Properties predicted by machine learning for materials that may not exist (not first-principles results)

Q: What does ML-r²SCAN + spin-orbit coupling give for LiGa(SeO3)2 (I-42d)?
A: The valence spin splitting is 0.34 meV.

Q: What does ML-r²SCAN + spin-orbit coupling give for Ba2Y4TiF20 (P21)?
A: The valence spin splitting is 0.37 meV.

Task: estimate the ML-r²SCAN + spin-orbit coupling result for NiMgPr2O6 (P-1, triclinic).
Answer: valence spin splitting 0.00 meV

Task: estimate the ML-r²SCAN + spin-orbit coupling result for ordered Rb2LiSb0.5P0.5 (Amm2, orthorhombic).
Answer: valence spin splitting 0.04 meV